These calculated values have been blurred a little, so none is exact

Formula, Symmetry, System, Method, Association energy for EF = Ev + Eg/2 (energy released on pairing) [eV]
diamond cubic Si, Fd-3m, B on Si's site next to interstitial Ni, approximate HSE, 0.05